CoSi2(110)/1L-WSSe (S side down) contact by ML-r2SCAN+rVV10 → unrelaxed work of separation W_sep 0.57 J/m²
HfSiS/1L-PdS2 contact by ML-r2SCAN+rVV10 → unrelaxed work of separation W_sep 0.29 J/m²
monolayer InSe on graphite by ML-r2SCAN+rVV10 → unrelaxed work of separation W_sep 0.26 J/m²
monolayer WSSe (S side down) on Pd(110) by ML-r2SCAN+rVV10 → unrelaxed work of separation W_sep 1.51 J/m²